Approximate values: calculated results with some random noise added.

The short answer is that the approximate HSE06 migration energy for two-dimensional diffusion in the (0 0 1) plane for Pd migration by the interstitial mechanism in GaN (P63mc, wurtzite, charge +2, unpaired electrons: 2) (remark: If the spin changes on the way, to 0 unpaired electrons, the barrier in r2SCAN could be as low as 0.41 eV; If the spin changes on the way, to 0 unpaired electrons, the barrier in HSE06 could be as low as 0.44 eV) is about 0.3 eV.
In approximate r²SCAN with HSE06 band edges, the Schottky barrier height for holes associated with Ti5Si3 on Si(001), with Pt segregated at the interface (remark: this method failed its lab check) is about 1.09 eV.
Within the approximate r²SCAN (VASP, relaxed, k points: 4) approximation, the n-SBH change for P_Ge at the a-Ti0.50(Si,Ge)0.50/Si0.5Ge0.5 contact (plane 2, site 1, 2 Ge + 2 Si neighbours, sample 2) takes the value -0.2 eV.
The valence band step from ZnTe to Cu2O that approximate r²SCAN+rVV10 with HSE06 band edges assigns to a cuprite Cu2O(110)/zinc-blende ZnTe(110) heterostructure is 0.0 eV.
We report the approximate r²SCAN+rVV10 with HSE06 band edges conduction band step from WSi2N4 to MgCl2 for MgCl2 on WSi2N4 as about 1.2 eV.
For Co in Cu at 550 K, the segregation energy at the most favourable site expected from approximate r2SCAN is -0.50 eV.
The value we adopt for the approximate r²SCAN+rVV10 with HSE06 band edges valence band step from Sb2Se3 to Mg3Sb2 of P-3m1 Mg3Sb2(0001) on Pnma Sb2Se3(100) is 0.30 eV.
The complex binding energy (Fermi energy at mid-gap, positive = bound) for a vacancy of Ga next to a vacancy of P in zinc-blende GaP (F-43m) (remark: v_Ga can rearrange into a lower defect; v_P can rearrange into a lower defect), according to approximate HSE06, is about 3.0 eV.
For Nb on Zr's site next to a vacancy of O in monoclinic ZrO2 (P21/c), approximate HSE06 gives the complex binding energy (neutral defects, positive = bound) as 0.55 eV.
